Rough figures, taken from calculations and perturbed at random.

Approximate r2SCAN (VASP, relaxed, k points: 4) puts the change in electron Schottky barrier height for P substituting for Si in plane 4 (site 1, 4 Si neighbors) at the a-Co0.50Si0.50/Si interface, sample 2 at about -0.85 eV.
Result for substitutional As on Si site 13 (6 Ti and 1 Si neighbors) in the film of the amorphous Ti0.50Si0.50/Si contact (sample 8), approximate r2SCAN (VASP, relaxed) level, change in electron Schottky barrier height: about 0.27 eV.
Approximate HSE06+SOC puts the change in electron Schottky barrier height for Ga for Si in plane 4 (site 1, with 4 Si as neighbours) at a contact of amorphous Ti0.50Si0.50 on Si, sample 3 at 0.67 eV.
For interstitial As in the amorphous film of an a-Ti0.50Si0.50/Si contact (site 2, 2 Ti and 6 Si neighbors, sample 1), the approximate HSE06+SOC change in electron Schottky barrier height is 0.25 eV.
Evaluating the change in electron Schottky barrier height for Si-site Ga at the junction of amorphous Ni0.50(Si,Ge)0.50 with Si0.5Ge0.5 (sample no. 1, layer 3, site no. 1, local environment: 2 Ge, 2 Si) with approximate HSE06+SOC gives about 0.38 eV.
System: Si-site S at the junction of amorphous Ti0.50(Si,Ge)0.50 with Si0.5Ge0.5 (sample no. 11, layer 1, site no. 1, local environment: 2 Ge, 2 Si); functional: approximate r2SCAN (VASP, relaxed, k points: 4); change in electron Schottky barrier height: about -0.11 eV.
Method: approximate r2SCAN (VASP, relaxed); property: change in electron Schottky barrier height; structure: S for Ge in plane 2 (site 3, with 2 Ge and 2 Si as neighbours) at a contact of amorphous Ti0.50(Si,Ge)0.50 on Si0.5Ge0.5, wide sample 1; value: about -0.18 eV.
